{"formula": "NaErSe2", "sg": "#166", "case": "at T = 300 K", "xc": "ML-r2SCAN+rVV10", "thermal diffusivity α (lattice only) [mm²/s]": 2.54}
{"formula": "KEuPS4", "sg": "#142", "case": "at T = 300 K", "xc": "ML-DFT-r2SCAN", "thermal diffusivity α (lattice only) [mm²/s]": 0.43}
{"formula": "yttrium oxysulphide", "sg": "#164", "case": "at T = 300 K", "xc": "ML-DFT-r2SCAN", "thermal diffusivity α (lattice only) [mm²/s]": 7.7}
{"formula": "V6SnGe2O12", "sg": "#10", "case": "at T = 300 K", "xc": "ML-r2SCAN+U", "thermal diffusivity α (lattice only) [mm²/s]": 2.25}